Machine-learning estimates, not calculations

| formula | symmetry | case | functional | remark | result |
|---|---|---|---|---|---|
| bulk 2H-MoS2 | - | nearest-neighbour pair of Ga on the Mo sublattice and Ta substituting for Mo | estimated HSE06 | shallow levels aren't counted | -2/-3 ionization level above the VBM 0.97 eV |
| m-ZrO2 | - | Be_Zr-La_Zr complex | surrogate HSE06 | - | binding energy (positive if they attract) (between neutral defects) 1.79 eV |
| orthorhombic Si2N2O | - | nearest-neighbor pair of oxygen in place of one nitrogen atom and indium at a silicon site | ML-HSE06 | shallow levels aren't counted | 0/-2 level below the conduction band minimum 1.31 eV |
| monoclinic HfO2 | P21/c | F occupying one O site in the first coordination shell of interstitial Mn | ML-predicted HSE06 | shallow levels aren't counted | energy of the +1/0 transition above the valence band top 4.05 eV |
| alpha-Al2O3 | R-3c | substitutional Zn on the Al sublattice beside Sr substituting for Al | ML-estimated HSE06 | shallow levels aren't counted | transition level above valence band (+1/0) 0.76 eV |
| beta-Si3N4 | P63/m | Lu on Si's site next to interstitial O | ML-predicted HSE06 | shallow levels aren't counted | -1/-2 level, VBM-referenced 3.31 eV |
| silicon | - | vacancy-mediated Ag_Si (V_Si partner) with charge +1 | ML-HSE06 | - | kinetic barrier to long-range diffusion 1.44 eV |
| 4H-SiC | - | single Sc atom replacing Si as a nearest neighbour of substitutional O on the C site | ML-estimated HSE06 | - | binding energy (positive if they attract) (O_C(+2) + Sc_Si(-1) → O_C–Sc_Si(+1)) 2.41 eV |
| wurtzite GaN | - | silicon on the nitrogen site next to tin replacing a gallium atom | estimated HSE06 | - | binding energy (positive if they attract) (Si_N(-1) + Sn_Ga(+1) → Si_N–Sn_Ga(0)) 0.86 eV |
| zinc-blende GaAs | F-43m | Si_As-Zr_Ga pair | estimated HSE06 | - | binding energy, neutral complex from neutral partners 1.75 eV |
| h-BN | P63/mmc | N_B-Ni_i pair | surrogate HSE06 | - | equilibrium binding energy at the valence band's top -0.86 eV |
| BeO | - | W_Be-V_Be pair in the 0 charge state, wurtzite | estimated r2SCAN | - | migration barrier 2.87 eV |